Machine-learning estimates, not calculations

[ML-predicted HSE06] cubic Y2O3 (space group Ia-3), Se on O's site next to interstitial Fe (remark: shallow levels aren't counted): transition level below conduction band (+2/+1) = 3.36 eV
[surrogate HSE06] monoclinic Ga2O3, substitutional Te on the O site immediately neighbouring one H atom in an interstitial position: fixed-charge binding energy for Te_O(+4) + H_i(+1) → Te_O–H_i(+5) = -0.9 eV
[surrogate HSE06] zinc-blende GaAs, F_As-Na_i pair (remark: shallow levels aren't counted): energy of the +1/-1 transition above the valence band top = 0.91 eV
[ML-HSE06] monoclinic ZrO2, Cl on O's site next to In on Zr's site: binding energy associated with Cl_O(+1) + In_Zr(-1) → Cl_O–In_Zr(0) = 0.88 eV
[surrogate HSE06] Si-I, Cr_i-N_i complex: binding energy in the neutral charge state = 2.17 eV
[ML-predicted HSE06] cubic diamond (C), nearest-neighbour pair of substitutional S on the C site and an extra Ni atom between lattice sites (remark: shallow levels aren't counted): transition level above valence band (+2/+1) = 1.15 eV
[ML-predicted HSE06] rutile SnO2, Li_i interstitial beside Si on the Sn site: pair binding energy (Si_Sn(+1) + Li_i(+1) → Si_Sn–Li_i(+2)) = 0.03 eV
[surrogate r2SCAN] MgO, Sb atom at an interstitial site in charge state +3, rock-salt: rate-limiting migration barrier = 2.18 eV
[surrogate HSE06] theta-Al2O3, vanadium at an interstitial site neighboring Ta replacing Al: complex binding energy (Ta(Al)× + vanadium(i)• → (Ta(Al)–vanadium(i))•, > 0 is attractive) = 1.15 eV
[ML-estimated HSE06] wurtzite AlN, Mn on Al's site next to interstitial Li (remark: shallow levels aren't counted): ε(+1/0) above the valence band maximum = 1.65 eV
[estimated HSE06] sphalerite (ZnS), Cu on Zn's site next to interstitial H: binding energy (positive if they attract) (Fermi level at mid-gap) = 1.16 eV
[ML-HSE06] quartz-type GeO2, complex of a La atom occupying a Ge site and an extra, interstitial N atom: binding energy with the Fermi level at the conduction band's bottom = -0.58 eV
[ML-HSE06] sinoite (Si2N2O), 1NN complex of Cl at a site normally held by N with an empty Si lattice site: binding energy (attraction positive) for Cl_N(+2) + v_Si(0) → Cl_N–v_Si(+2) = 3.68 eV
[ML-r2SCAN] zinc-blende BAs, H_int carrying total charge +1: migration barrier = 0.59 eV
[surrogate HSE06] Cu2O (space group Pn-3m), nearest-neighbor pair of a Ge_Cu substitution and substitutional aluminum on the copper sublattice (remark: shallow levels aren't counted): ε(0/-1) − E_V = 1.99 eV
[ML-predicted HSE06] hexagonal BN, nearest-neighbor pair of a Cd atom occupying a B site and Ca on the B site: pair binding energy at total charge -2 = -0.5 eV